## EuAu2Si2 [No. 139]
ML-DFT (r2SCAN) results
atomisation energy per atom including spin-orbit effects: 4.34 eV per atom